All results below come from a machine-learned surrogate that estimates what the named method would give; none is a calculation or measurement. Some random noise has been added.

The pair dissociation energy (energy needed to split the neutral pair into isolated neutral defects) obtained with ML-estimated HSE06 for SiGe (F-43m) with Ru at a site normally held by Si sitting right next to the S-on-Ge substitution is 2.13 eV.
The value we adopt for the ML-estimated HSE06 pair binding strength (energy by which the neutral pair lies below its separate neutral constituents) of the O_i defect and the Cr interstitial in adjacent positions in the Ge (Fd-3m) lattice is 0.8 eV.
Based on ML-estimated HSE06, the trap binding energy (last interstitial only, all species neutral, positive if trapped) for one Zn atom in an interstitial position trapped by a vacant site bordered by four N in substitutional positions in germanium is estimated at 2.1 eV.
For germanium containing an interstitial Li atom attached to the Se2V cluster, the neutral-interstitial binding energy at the ML-estimated HSE06 level of theory is about 1.8 eV.
For the nearest-neighbour configuration of one Pd atom in an interstitial position and W at an interstitial site in SiGe (F-43m), ML-estimated HSE06 gives the binding energy (cost of moving the two defects far apart, all species neutral) as about 1.0 eV.
According to ML-estimated HSE06, the pair dissociation energy (energy needed to split the neutral pair into isolated neutral defects) for the Ca-on-Ge substitution paired with Ba occupying one Si site at nearest-neighbour distance in SiGe, ordered as zinc blende (the real alloy is random) equals 2.8 eV.
ML-estimated HSE06 | an extra Ta atom between lattice sites held at the Al4V cluster in silicon (remark: all defects neutral) | binding energy of the added interstitial | about 1.37 eV
In the ML-estimated HSE06 description of one Ca atom in place of a host Ge atom as a nearest neighbour of the Fe-on-Ge substitution in SiGe, the neutral binding energy (referenced to the two isolated neutral defects, positive if pairing is favoured) is 0.97 eV.
Using ML-estimated HSE06, we find that the interstitial trapping energy (energy before capture minus energy after, neutral charge states throughout) for an extra Hf atom between lattice sites held at a monovacancy with two P substituted in its first shell in germanium is about 3.6 eV.
